Approximate values from a learned model for possibly hypothetical materials (not first-principles results):

Calculations on CsLaBr4 in C2/c with ML-r2SCAN+rVV10 yield a ΔHf of -2.22 eV/atom. With ML-r2SCAN with HSE06 band edges, we obtain for the PdGe/c-BN(001) interface (remark: this method failed a lab check) an electron Schottky barrier of 3.26 eV. With ML-r2SCAN+rVV10, we obtain for TaMoN(001) (P4/nmm) grown on MgWO4(110) (P2/c) (remark: this method failed a lab check) an ideal work of separation (W_sep) of 1.35 J m⁻². With ML-r2SCAN+rVV10, we obtain for the W3Fr2O8F4(001) surface in C2 a valence band maximum below the vacuum level of 6.92 eV. Calculations on Sn on Ga's site in Ga2Si2O7 in P21/c with ML-r2SCAN with HSE06 band edges (remark: further charges may be stable) yield an acceptor level (−/0) above Ev of 4.49 eV. With ML-r2SCAN+rVV10, we obtain for ScB2(0001) (P6/mmm) grown on HfO2(101) (P42/nmc) (remark: this method failed a lab check) an ideal work of separation (W_sep) of 2.13 J m⁻². With ML-DFT-r2SCAN, we obtain for Al3AgSc3Si2 in P-3m1 a predicted bandgap of 0.00 eV. Calculations on monolayer SnS2 on Tl(0001) with ML-r2SCAN+rVV10 with HSE06 band edges (remark: this method failed a lab check) yield an electron Schottky barrier of 0.15 eV. With ML-DFT-r2SCAN, we obtain for the dilute limit of Si doping in Sn in I41/amd a solution energy relative to the elemental solute of 0.95 eV. With ML-DFT-r2SCAN, we obtain for crystalline Zr3Ti/a-HfO2, interfacial oxygen 7 nm⁻² (remark: a learned potential made the glass) an unrelaxed work of adhesion of 3.19 J m⁻². With ML-DFT-r2SCAN, we obtain for Ca2Ti3S8 in C2/m a valence-band hole effective mass of 0.91 m₀. With ML-DFT-r2SCAN, we obtain for the IrGa/diamond(100) interface an interface energy E_int of 3.66 J m⁻². With ML-r2SCAN+rVV10, we obtain for bilayer Zn3In2S6 (remark: this method failed a lab check) a work of adhesion (Wad) of 0.501 J m⁻². With ML-r2SCAN+rVV10, we obtain for Im-3m Ta(100) on Pbcm PbO(100) (remark: this method failed a lab check) an ideal work of separation (W_sep) of 1.13 J m⁻². Calculations on Na15Y5Pu4U6Te30 in P-1 with ML-r2SCAN+rVV10 yield a ΔHf of -1.36 eV/atom. With ML-r2SCAN+U, we obtain for a pair of Ti_Mn and Mn_Ti antisite defects in Mn2TiS4 in Fd-3m (charge: 0) a formation energy of a pair of neighbouring anti-site defects of 0.62 eV. Calculations on the TiIr3(110) (Pm-3m)/BaAgP(10-10) (P63/mmc) interface with ML-r2SCAN+rVV10 with HSE06 band edges (remark: this method failed a lab check) yield an electron Schottky barrier of 0.68 eV. With ML-r2SCAN+rVV10, we obtain for Sc2Se3(001) (Fddd) grown on RbCl(110) (Fm-3m) (remark: this method failed a lab check) an ideal work of separation (W_sep) of 0.50 J m⁻². Calculations on TmCsS2 in R-3m with ML-r2SCAN+rVV10 yield a valence-band hole effective mass of 0.92 m₀. Calculations on AlLa4Ge in Cm with ML-DFT-r2SCAN yield a bare plasma frequency ωpl of 1.82 eV. Calculations on Zn8TeSe2S5 in P-42m with ML-DFT-r2SCAN yield a clamped-ion permittivity ε∞ computed with the r2SCAN functional of 6.00. Calculations on Ag7HgGeTa7O24 in P-1 with ML-DFT-r2SCAN yield a clamped-ion permittivity ε∞ computed with the r2SCAN functional of 5.62. Calculations on Pd4Co3Ga4Y3 in Pmmm with ML-DFT-r2SCAN yield a bare plasma frequency ωpl of 2.32 eV. With ML-DFT-r2SCAN, we obtain for Cu5Pd6Hf in Cmmm a bare plasma frequency ωpl of 4.47 eV.